Surrogate-model predictions

## monoclinic HfO2, C_i-Li_i complex
ML-HSE06 results
binding energy of the +1 complex: 0.37 eV